## tetragonal CdSnAs2(110) with a cubic NdSe(100) overlayer
ML-r2SCAN+rVV10 with HSE06 band edges results
remark: this method failed a lab check; 4f levels left out
φ_Bn: -0.35 eV

## CsBi5H3C3N3 (Pnma)
ML-r2SCAN+rVV10 results
effective mass of electrons: 0.33 m₀

## orthorhombic VTe3 (Cmcm)
ML-optB86b-vdW results
E_f: -0.24 eV/atom

## Pd2AgZn5 (I4/mmm), Pd and Zn on each other's sites, charge: 0
ML-r²SCAN results
antisite pair formation energy (nearby sites): 0.25 eV

## AlBS2Br2 (P-42m)
ML-r2SCAN+rVV10 results
effective mass of a hole (m*_h): 1.77 m₀

## interface of Ba0.5Sr0.5ZrO3 with Ba0.5Sr0.5Hf0.75Ti0.25O3, strained to PbZr0.5Sn0.5O3 (001)
an ML model of a dielectric-dependent hybrid + SOC results
remark: this method failed a lab check
VBO (Ba0.5Sr0.5ZrO3 − Ba0.5Sr0.5Hf0.75Ti0.25O3): -0.24 eV

## triclinic TlV2O6 (P-1)
ML-r2SCAN+U results
effective mass of a hole (m*_h): 4.3 m₀

## cubic CeMgZn2 (Fm-3m)
ML-GGA-PBEsol results
predicted VBM–CBM gap: 0.00 eV